Approximate values: calculated results with some random noise added.

Approximate hybrid DFT (HSE06) | the Te_As-V_Ga complex in CuAu-I ordered In0.5Ga0.5As (long-range-ordered alloy) | transition level below conduction band (-1/-2) | about 0.63 eV
For the transition level below conduction band (+1/-1) of the F_O-Hf_Ge complex in α-quartz germanium oxide (remark: F_O–Hf_Ge(-1) has rearranged away from the named sites), approximate hybrid DFT (HSE06) yields 1.06 eV.
With approximate hybrid DFT (HSE06), the transition level below conduction band (+1/-1) for Sn_Al in alpha-aluminium oxide (R-3c) is about 2.2 eV.
When the Ga_As-Se_As complex in zincblende gallium(III) arsenide (F-43m) is treated with approximate hybrid DFT (HSE06), the transition level below conduction band (0/-1) is 1.0 eV.
Density functional theory with approximate hybrid DFT (HSE06) puts the transition level below conduction band (-3/-5) for P on Si's site next to a vacancy of Si in HfSiO4 (I41/amd) (remark: P_Si–v_Si(-3) may not be converged; P_Si–v_Si(-5) has rearranged away from the named sites; P_Si–v_Si(-5) may not be converged; P_Si–v_Si can rearrange into a lower defect) at about 0.66 eV.
Property: transition level below conduction band (+2/0); system: the Zn_Ga-Ga_i complex in β-gallia (C2/m) (remark: at or just beyond a band edge in HSE06); approximate PBE0 value: 0.42 eV.
According to approximate hybrid DFT (HSE06), the transition level below conduction band (+1/0) for V_C in diamond (carbon) equals about 4.49 eV.
Using approximate hybrid DFT (HSE06), we find that the transition level below conduction band (-2/-3) for the Ti_Hf-V_O complex in zircon-type hafnium orthosilicate (remark: some electrons of Ti_Hf–v_O(-3) may be the host's own) is about 0.18 eV.
In the approximate hybrid DFT (HSE06) description of the C_O-Ta_Hf complex in hafnium dioxide (Pca21) (remark: the host may rearrange around C_O–Ta_Hf(+5)), the transition level below conduction band (+5/+3) is 2.9 eV.
The approximate hybrid DFT (HSE06) result for the transition level below conduction band (0/-2) of the Ca_Al-Cl_O complex in α-aluminium oxide (R-3c) (remark: Ca_Al–Cl_O(-2) has rearranged away from the named sites; the host may rearrange around Ca_Al–Cl_O(-2); at or just beyond a band edge in HSE06) is 0.49 eV.
